Rough figures, taken from calculations and perturbed at random.

The approximate r2SCAN result for the segregation energy E$_{seg}$ from the Si$_{0.5}$Ge$_{0.5}$ interior of substitutional Zn on Ge or Si sites at the Si$_{0.5}$Ge$_{0.5}$/Si(001) interface (0.84×10¹⁴ per cm²) (remark: the alloy is an ordered stand-in) is 0.1 eV.
The approximate HSE06 value of the segregation energy E$_{seg}$ from the GaSb interior for InAs on GaSb(001) with H incorporated interstitially at the interface (1.33×10¹⁴ per cm²) is 0.0 eV.
Note that the approximate r2SCAN segregation energy E$_{seg}$ from the Si$_{0.5}$Ge$_{0.5}$ interior for substitutional As on Ge or Si sites at the Si$_{0.5}$Ge$_{0.5}$/Si(110) interface (1.19×10¹⁴ per cm²) (remark: the alloy is an ordered stand-in) is about -0.02 eV.
Turning to S in place of Ge at the interface of GaAs on Ge(110) (1.46×10¹⁴ per cm²) (remark: another sort of site lies lower), the approximate r2SCAN segregation energy from bulk Ge amounts to about -0.57 eV.
Using approximate r2SCAN, we find that the segregation energy from bulk Ge for Cu as an interstitial at the interface of Ge on Si(001) (1.69×10¹⁴ per cm²) (remark: another sort of site lies lower) is about -0.5 eV.
Based on approximate r2SCAN, the segregation energy from bulk Ge for the Na interstitial at the interface between GaAs and the Ge(110) substrate (1.46×10¹⁴ per cm²) is estimated at about -0.11 eV.
